These calculated values have been blurred a little, so none is exact

approximate HSE06 predicts that Al on Si's site next to P on C's site in 4H-SiC has a complex binding energy with E_F at mid-gap of 0.58 eV.
approximate HSE06 predicts that a complex of the Nb-on-Zr substitution and Hf substituting for Zr at nearest-neighbour separation in monoclinic ZrO2 has a binding energy for Hf_Zr(0) + Nb_Zr(-1) → Hf_Zr–Nb_Zr(-1) of 0.57 eV.
approximate HSE06 gives substitutional Bi on the Si site and Bi substituting for Si on neighbouring sites in diamond cubic Si (space group Fd-3m) a E_B (neutral) of -0.46 eV.